Q: What does ML-HSE06 give for Cs2NaYF6 (Fm-3m)?
A: The estimated E$_{gap}$ is 9.25 eV.

Q: What does ML-HSE06 give for tetragonal Zn$_{5}$Se$_{2}$S$_{3}$Br$_{20}$ (I$\bar{4}$, No. 82)?
A: The estimated E$_{gap}$ is 2.56 eV.

Q: What does ML-DD-RSH-CAM with spin-orbit coupling give for HSbSe2 (R-3m)?
A: The estimated E$_{gap}$ is 0.87 eV.

Task: estimate the ML-HSE06 result for SnGeS4 (I-42m).
Answer: estimated E$_{gap}$ 2.48 eV

Q: What does ML-HSE06 give for trigonal Sr$_{2}$Bi$_{2}$Te$_{4}$Ge (P$\bar{3}$m1, No. 164)?
A: The estimated E$_{gap}$ is 0.67 eV.

Task: estimate the ML-HSE06 result for hexagonal NaY$_{3}$SiSe$_{7}$ (P6$_{3}$, No. 173).
Answer: estimated E$_{gap}$ 2.61 eV

Q: What does ML-HSE06 give for orthorhombic Hg$_{5}$Sc$_{6}$O$_{14}$ (Cmc2$_{1}$, No. 36)?
A: The estimated E$_{gap}$ is 2.56 eV.

Task: estimate the ML-HSE06 result for FeMoO4·H2O (C2/c).
Answer: estimated E$_{gap}$ 2.35 eV

Task: estimate the ML-HSE06 result for Hf3Cd2Ga3Cu3Se11 (Cmcm).
Answer: estimated E$_{gap}$ 1.07 eV

Q: What does ML-HSE06 give for Mn5Ge4O18 (C2/m)?
A: The estimated E$_{gap}$ is 3.27 eV.

Task: estimate the ML-HSE06 result for monoclinic Fe$_{2}$BiO (P2$_{1}$/m, No. 11).
Answer: estimated E$_{gap}$ 0.00 eV

Task: estimate the ML-HSE06 result for orthorhombic Ti$_{14}$Co$_{4}$As$_{7}$S$_{9}$ (Pmma, No. 51).
Answer: estimated E$_{gap}$ 0.00 eV